ML estimates for possibly hypothetical materials:

CsFe(SeO<sub>4</sub>)<sub>2</sub> (No. 139) was studied in ML-r²SCAN shifted to the HSE06 gap, where its refractive index at 589 nm (across c) equals 1.81.
CsKVCl<sub>6</sub> (No. 149) was studied in ML-r²SCAN+U+rVV10 shifted to the HSE06 gap, where its refractive index at 589 nm (across c) equals 1.83.
SmZrSbO6 (P-31c) was studied in ML-r²SCAN shifted to the HSE06 gap, where its refractive index at 589 nm (across c) equals 1.98.
Within ML-r²SCAN shifted to the HSE06 gap+SOC, Sc2Ga4S9 (P-3c1) is found to have a refractive index at 589 nm (across c) of 3.11.
Within ML-r²SCAN+rVV10 shifted to the HSE06 gap, Cs<sub>4</sub>KNaSb<sub>2</sub> (No. 187) is found to have a refractive index at 589 nm (across c) of 2.77.
Within ML-r²SCAN shifted to the HSE06 gap, Na<sub>2</sub>ScReN<sub>4</sub> (No. 82) is found to have a refractive index at 589 nm (across c) of 2.52.
Rb<sub>3</sub>LuBi<sub>2</sub>O<sub>6</sub> (No. 164) was studied in ML-r²SCAN shifted to the HSE06 gap, where its refractive index at 589 nm (across c) equals 2.02.
NaCdI<sub>3</sub> (No. 174) was studied in ML-r²SCAN+rVV10 shifted to the HSE06 gap, where its refractive index at 589 nm (across c) equals 2.13.
CsCaNpO<sub>4</sub> (No. 107) was studied in ML-r²SCAN shifted to the HSE06 gap, where its refractive index at 589 nm (across c) equals 1.93.
Within ML-r²SCAN shifted to the HSE06 gap, KRbO (No. 139) is found to have a refractive index at 589 nm (across c) of 1.75.
KSrLaH<sub>6</sub> (No. 174) was studied in ML-r²SCAN shifted to the HSE06 gap, where its refractive index at 589 nm (across c) equals 2.01.
SrZrP2 (R-3m) was studied in ML-r²SCAN shifted to the HSE06 gap, where its refractive index at 589 nm (across c) equals 3.78.